Estimates, from a fitted model

For each compound: ML-estimated formation enthalpy [eV/at.]; ML-estimated volume per atom [Å^3]; ML-estimated Debye temperature [K]; ML-estimated bulk modulus B [GPa]
Sb4Ag12Se13 -0.19, 24, 110, 26
TbTeI -1.60, 38, 150, 22
Rb2AgF3 -2.25, 21, 200, 34
Si2H6O7 -1.87, 9.7, 450, 27
InAu2 -0.16, 18.6, 160, 100
CsPb -0.34, 47, 96, 12
Ti2MoBr5N3 -1.03, 24, 180, 20
EuH12F3O6 -1.59, 9.0, 360, 31